Calculated results with some random noise added

Compound & Symmetry & Case & Functional & Remark & Result \\
\hline
zinc-blende gallium monoarsenide & - & ($\mathrm{V_{Ga}}$ + $\mathrm{In_{Ga}}$) complex & approximate HSE06 & In_Ga–v_Ga can rearrange into a lower defect; v_Ga can rearrange into a lower defect & E$_{b}$ ($\mathrm{In_{Ga}}^{×}$ + $\mathrm{V_{Ga}}^{×}$ -> ($\mathrm{In_{Ga}}$–$\mathrm{V_{Ga}}$)$^{×}$, energy cost of separating the pair) 0.25 eV \\
4H-carborundum & - & ($\mathrm{P_{Si}}$ + $\mathrm{B_{Si}}$) complex & approximate HSE06 & - & E$_{b}$ (neutral pair from neutral constituents, energy cost of separating the pair) 3.66 eV \\
2H-molybdenum(IV) sulfide & - & ($\mathrm{H_{i}}$ + $\mathrm{V_{Mo}}$) complex & approximate HSE06 & v_Mo–H_i(-3) may not be converged & E$_{b}$ ($\mathrm{V_{Mo}}$′′ + $\mathrm{H_{i}}$′ -> ($\mathrm{V_{Mo}}$–$\mathrm{H_{i}}$)′′′, energy cost of separating the pair) 2.07 eV \\
2H-tungsten(IV) sulfide & P6$_{3}$/mmc, #194 & ($\mathrm{Nb_{W}}$ + $\mathrm{N_{S}}$) complex & approximate HSE06 & - & E$_{b}$ (neutral pair from neutral constituents, energy cost of separating the pair) 0.31 eV \\
bixbyite indium sesquioxide & Ia$\bar{3}$, #206 & ($\mathrm{Ti_{In}}$ + $\mathrm{Ga_{In}}$) complex & approximate HSE06 & - & E$_{b}$ (Fermi level at the host's own trapped hole's level, energy cost of separating the pair) 0.17 eV \\
zinc-blende ZnS & F$\bar{4}$3m, #216 & interstitial Hf diffusion, 2+ charge state & approximate HSE06 & - & migration barrier in all three dimensions 0.87 eV \\
zinc-blende SiGe & F$\bar{4}$3m, #216 & ($\mathrm{H_{i}}$ + $\mathrm{V_{Ge}}$) complex, atomically ordered alloy & approximate HSE06 & v_Ge–H_i(+1) can rearrange into a lower defect; v_Ge–H_i(0) can rearrange into a lower defect; at or just beyond a band edge in HSE06 & charge-state transition level (+/0) under the CBM 1.32 eV \\
α-Al2O3 & R-3c & N on O's site next to Si on Al's site & approximate HSE06 & N_O–Si_Al(+4) may not be converged & E$_{b}$ ($\mathrm{N_{O}}^{•••}$ + $\mathrm{Si_{Al}}^{•}$ -> ($\mathrm{N_{O}}$–$\mathrm{Si_{Al}}$)$^{••••}$, energy cost of separating the pair) -1.13 eV \\
monoclinic hafnium dioxide & P2$_{1}$/c, #14 & interstitial F diffusion, 1- charge state & approximate r2SCAN & - & barrier to migration along the (1 0 0) plane 1.72 eV \\
rhombohedral lanthanum aluminum oxide & - & ($\mathrm{Ca_{La}}$ + $\mathrm{Ca_{La}}$) complex & approximate HSE06 & - & E$_{b}$ (neutral pair from neutral constituents, energy cost of separating the pair) 0.08 eV \\
baddeleyite (zirconium oxide) & - & ($\mathrm{Ge_{Zr}}$ + $\mathrm{Ge_{Zr}}$) complex & approximate HSE06 & - & E$_{b}$ ($\mathrm{Ge_{Zr}}$′′ + $\mathrm{Ge_{Zr}}^{×}$ -> ($\mathrm{Ge_{Zr}}$–$\mathrm{Ge_{Zr}}$)′′, energy cost of separating the pair) 0.28 eV \\
hcp titanium & P6$_{3}$/mmc, #194 & vacancy-assisted diffusion of substitutional Au on Ti sites & approximate r2SCAN & - & barrier to migration along the (0 0 1) plane 0.98 eV \\
quartz-type germanium oxide & - & ($\mathrm{N_{O}}$ + $\mathrm{Al_{Ge}}$) complex & approximate HSE06 & - & E$_{b}$ (n-type limit, E$_{F}$ = E$_{c}$, energy cost of separating the pair) -1.29 eV \\
hafnium zirconate & Pc, #7 & ($\mathrm{Ti_{Hf}}$ + $\mathrm{Ga_{Hf}}$) complex, atomically ordered alloy & approximate HSE06 & - & E$_{b}$ (neutral pair from neutral constituents, energy cost of separating the pair) 0.14 eV \\
diamond-cubic germanium & - & ($\mathrm{Li_{i}}$ + $\mathrm{Si_{Ge}}$) complex & approximate HSE06 & - & E$_{b}$ (p-type limit, E$_{F}$ = E$_{v}$, energy cost of separating the pair) -0.4 eV \\
diamond cubic elemental silicon & - & ($\mathrm{C_{Si}}$ + $\mathrm{Al_{Si}}$) complex & approximate HSE06 & - & E$_{b}$ ($\mathrm{Al_{Si}}$′ + $\mathrm{C_{Si}}^{×}$ -> ($\mathrm{Al_{Si}}$–$\mathrm{C_{Si}}$)′, energy cost of separating the pair) 0.5 eV \\
magnesium monoxide & Fm$\bar{3}$m, #225 & ($\mathrm{N_{O}}$ + $\mathrm{Ga_{Mg}}$) complex & approximate HSE06 & Ga_Mg–N_O(+4) may not be converged & charge-state transition level (4+/2+) referenced to the VBM 0.15 eV \\
β-Ga2O3 & C2/m & Li on Ga's site next to interstitial Li & approximate HSE06 & the host may rearrange around Li_Ga–Li_i(+2) & E$_{b}$ ($\mathrm{Li_{Ga}}^{•}$ + $\mathrm{Li_{i}}^{•}$ -> ($\mathrm{Li_{Ga}}$–$\mathrm{Li_{i}}$)$^{••}$, energy cost of separating the pair) 0.29 eV \\
wurtzite gallium mononitride & P6$_{3}$mc, #186 & ($\mathrm{V_{Ga}}$ + $\mathrm{Ge_{Ga}}$) complex & approximate HSE06 & - & E$_{b}$ (neutral pair from neutral constituents, energy cost of separating the pair) 2.57 eV \\
zinc-blende boron monoarsenide & F$\bar{4}$3m, #216 & interstitial Pt diffusion, neutral charge state & approximate r2SCAN & - & migration barrier in all three dimensions 1.02 eV \\
indium gallium zinc oxide & P2/m, #10 & ($\mathrm{Sn_{In}}$ + $\mathrm{Li_{Zn}}$) complex, atomically ordered alloy & approximate HSE06 & - & E$_{b}$ (p-type limit, E$_{F}$ = E$_{v}$, energy cost of separating the pair) -0.12 eV \\
rutile titanium(IV) oxide & - & ($\mathrm{V_{Ti}}$ + $\mathrm{Nb_{Ti}}$) complex & approximate HSE06 & sensitive to the host's soft mode; the host may rearrange around Nb_Ti–v_Ti(+1); the host may rearrange around v_Ti(0) & E$_{b}$ ($\mathrm{Nb_{Ti}}^{•}$ + $\mathrm{V_{Ti}}^{×}$ -> ($\mathrm{Nb_{Ti}}$–$\mathrm{V_{Ti}}$)$^{•}$, energy cost of separating the pair) -0.21 eV \\
wurtzite zinc monoxide & P6$_{3}$mc, #186 & ($\mathrm{S_{O}}$ + $\mathrm{N_{O}}$) complex & approximate HSE06 & N_O–S_O can rearrange into a lower defect & E$_{b}$ ($\mathrm{N_{O}}$′ + $\mathrm{S_{O}}^{×}$ -> ($\mathrm{N_{O}}$–$\mathrm{S_{O}}$)′, energy cost of separating the pair) 0.11 eV \\
cubic Y2O3 & Ia-3 & Ca on Y's site next to Hf on Y's site & approximate HSE06 & - & E$_{b}$ (neutral pair from neutral constituents, energy cost of separating the pair) 4.75 eV \\
hexagonal lanthanum(III) oxide & P$\bar{3}$m1, #164 & ($\mathrm{H_{i}}$ + $\mathrm{V_{La}}$) complex & approximate HSE06 & the host may rearrange around v_La–H_i(0); the host may rearrange around v_La(-1) & E$_{b}$ ($\mathrm{V_{La}}$′ + $\mathrm{H_{i}}^{•}$ -> ($\mathrm{V_{La}}$–$\mathrm{H_{i}}$)$^{×}$, energy cost of separating the pair) 0.77 eV \\
C-type scandium(III) oxide & - & ($\mathrm{Zr_{Sc}}$ + $\mathrm{Si_{Sc}}$) complex & approximate HSE06 & - & E$_{b}$ ($\mathrm{Si_{Sc}}$′ + $\mathrm{Zr_{Sc}}^{•}$ -> ($\mathrm{Si_{Sc}}$–$\mathrm{Zr_{Sc}}$)$^{×}$, energy cost of separating the pair) 0.25 eV \\
bulk 2H-tungsten(IV) selenide & P6$_{3}$/mmc, #194 & interstitial Ga diffusion, 1+ charge state & approximate HSE06 & r2SCAN's barrier changed by -0.13 eV from the smaller supercell to the larger, so it may not be converged in the cell's size & barrier to migration along the (0 0 1) plane 1.65 eV \\
alpha-quartz silicon(IV) oxide & - & ($\mathrm{K_{i}}$ + $\mathrm{Mg_{Si}}$) complex & approximate HSE06 & - & charge-state transition level (0/−) referenced to the VBM 2.41 eV \\
beta-Si3N4 & P63/m & O on N's site next to a vacancy of N & approximate HSE06 & - & E$_{b}$ ($\mathrm{O_{N}}^{•}$ + $\mathrm{V_{N}}^{•}$ -> ($\mathrm{O_{N}}$–$\mathrm{V_{N}}$)$^{••}$, energy cost of separating the pair) -0.47 eV \\
hafnon (hafnium(IV) silicate) & - & ($\mathrm{Si_{Hf}}$ + $\mathrm{P_{Si}}$) complex & approximate HSE06 & P_Si–Si_Hf(-4) may not be converged; the host may rearrange around P_Si–Si_Hf(-4) & E$_{b}$ ($\mathrm{P_{Si}}$′′ + $\mathrm{Si_{Hf}}$′′ -> ($\mathrm{P_{Si}}$–$\mathrm{Si_{Hf}}$)′′′′, energy cost of separating the pair) 1.78 eV \\
ZnSe & F-43m & F migration by the interstitial mechanism, zinc-blende, charge -1 & approximate r2SCAN & - & migration barrier in all three dimensions 1.02 eV \\